Rough figures, taken from calculations and perturbed at random

According to approximate HSE06, an interstitial H atom paired with the O interstitial at nearest-neighbour distance in α-quartz SiO2 in P3221 (remark: H_i–O_i(-3) may not be converged; at or just beyond a band edge in HSE06) has a transition level for -1/-3 relative to the VBM of 7.38 eV. According to approximate HSE06, the In-on-Cd substitution and substitutional Cl on the Te site side by side in zinc-blende CdTe has a +2/0 ionization level above the VBM of 1.01 eV.